At the ML-r2SCAN meta-GGA level, a neutral O vacancy in SiPd2O4 (P-1) (O-rich) shows an E_f of 3.58 eV.
At the ML-RPBE level, the (111) surface of Sc4PTe3 (Cmmm) shows a N adsorption energy (RPBE) of -0.53 eV.
According to ML-r2SCAN meta-GGA, BaCa2F6 (#15) has a shear modulus G of 29.4 GPa.
According to ML-HSE06 hybrid DFT, a nickel substitutional on scandium in scandium disilicate (#14) (remark: further charges may be stable) has an E(+/0) - E_VBM of 0.37 eV.
According to ML-r²SCAN with HSE06 band edges, the MgGa2/Ge (110) interface (remark: this method failed a lab check) has a φ_Bn of 0.60 eV.
According to ML-r2SCAN meta-GGA, Ba3Y2MoO9 (#8) has an electronic dielectric constant of 4.44.
At the ML-r²SCAN+rVV10 with HSE06 band edges level, a tellurium substitutional on arsenic in GeSi2As3 (#12) (remark: further charges may be stable) shows an E(+/0) - E_VBM of 1.14 eV.
According to ML-r2SCAN meta-GGA, Li2Sc3TaAl2Ir4Ru4 (P-6m2) has an estimated band gap E_g of 0.00 eV.
According to ML-r²SCAN and r²SCAN+rVV10, Ga2GeTe2 (#156) has a static ε_r of 12.3.
At the ML-HSE06 hybrid DFT level, a native oxygen interstitial in Y2Te3O12 (#60) (remark: further charges may be stable) shows an acceptor ionization energy (0/−) of 2.88 eV.
According to ML-r2SCAN meta-GGA, SrMgIn5GePd5 (#166) has a shear modulus G of 26.9 GPa.
At the ML-r²SCAN+rVV10 level, Pmmn Cu3Al (021) on top of Pmna PdP2O6 (010) (remark: this method failed a lab check) shows a work of separation W_sep of 1.13 J/m^2.
According to ML-GW (G₀W₀@HSE06), In16Sb2P7N7 (#115) has an estimated band gap E_g of 0.41 eV.
According to ML-r2SCAN meta-GGA, ScAuBi2 (#139) has an incompressibility of 71 GPa.
At the ML-HSE06 with spin–orbit coupling level, GaSb/Hg0.625Zn0.0625Cd0.3125Se on InP(001) (remark: this method failed a lab check) shows a VBM of GaSb relative to Hg0.625Zn0.0625Cd0.3125Se of 0.98 eV.
According to ML-r²SCAN+rVV10 with HSE06 band edges, a hafnium vacancy in Hf3Sn2Se8 (#12) (in the growth that favours it most) (remark: further charges may be stable) has a formation energy ΔE_f with the Fermi level at the center of the bandgap of 0.56 eV.
According to ML-r2SCAN meta-GGA, the (10-1) facet of Cd15AgS32 (#5) has a surface formation energy of 0.35 J/m^2.
According to ML-r2SCAN meta-GGA, Ba2H9C7N5 (#141) has a m_h of 3.3 m₀.
According to ML-r²SCAN+rVV10, the HfS2 monolayer/ZrSiSe interface has an energy per unit area to separate the interface into unrelaxed slabs of 0.25 J/m^2.
According to ML-r²SCAN with HSE06 band edges, a sulfur substitutional on fluorine in Ca2Ag3F7 (#36) (remark: further charges may be stable) has an acceptor ionization energy (0/−) of 1.89 eV.
At the ML-r2SCAN meta-GGA level, the (110) facet of TeWB (#63) shows a surface formation energy of 0.13 J/m^2.
At the ML-r²SCAN+rVV10 with HSE06 band edges level, an arsenic substitutional on sulfur in NaDyS4 (#125) (in the growth that favours it most) (remark: further charges may be stable) shows a formation energy ΔE_f with the Fermi level at the center of the bandgap of 2.00 eV.
At the ML-r2SCAN meta-GGA level, a neutral calcium vacancy in Ca4Ni4Ga (#6) (Ca-rich) shows an E_f of 1.85 eV.
According to ML-r²SCAN+rVV10, amorphous Hf53Si26Pb21 oxynitride with 47% N (remark: a learned potential made the glass) has a formation energy of -2.27 eV/atom.
According to ML-r2SCAN meta-GGA, Ni2Sb3 (#164) (remark: without LO-TO splitting) has a highest Γ-point phonon frequency of 223 1/cm.
At the ML-r2SCAN meta-GGA level, Pd3P (#63) (remark: without LO-TO splitting) shows a highest Γ-point phonon frequency of 374 1/cm.
According to ML-r2SCAN meta-GGA, the (211) surface of LaHf3C4 (Pm-3m) has a surface formation energy of 1.18 J/m^2.
At the ML-r²SCAN+rVV10 level, the SnSe2 monolayer/1T-TaS2 interface shows an energy per unit area to separate the interface into unrelaxed slabs of 0.25 J/m^2.
According to ML-r²SCAN+rVV10 with HSE06 band edges, Cmcm TlI (010) on R-3m BaGeF6 (10-10) has a VBM of TlI relative to BaGeF6 of 5.34 eV.
At the ML-r²SCAN+rVV10 with HSE06 band edges level, Pm-3m MgAg(111) on Fm-3m PbSe(100) (remark: this method failed a lab check) shows a φ_Bn of -0.36 eV.
According to ML-r²SCAN+U, Li7ZrCu2O7 (#74) has an incompressibility of 98 GPa.
According to ML-r2SCAN meta-GGA, BaTaF7 (#11) has an optical dielectric constant calculated with r2SCAN of 2.41.